Output of a DFT surrogate for materials that may not exist

According to ML-r2SCAN+rVV10, a-Zr-Sr-Mg-O-N (cation ratio Zr:Sr:Mg = 70:15:15, N/(N+O) = 0.06) (remark: a learned potential made the glass) has a density of 5.02 g/cc.